formula	symmetry	case	functional	valence band maximum below the vacuum level [eV]
ZnY2O4(010) surface	Pbcm	from the bulk band edges	ML-DFT-HSE06	6.49
CsOsF8(001) surface	P4/nmm	from the bulk band edges	ML-DFT-HSE06	9.21